Surrogate-model predictions

Within surrogate HSE06, a F atom at an interstitial site beside C on the As site in zinc-blende GaAs is found to have a reaction energy gain for C_As(-1) + F_i(-1) → C_As–F_i(-2) of -0.27 eV. A complex of Mg substituting for Zn and Sb at a Ga site in crystalline InGaZnO4, with Ga and Zn ordered in rows was studied in ML-predicted HSE06, where its Fermi-level-dependent binding energy at the valence band's top equals 0.01 eV.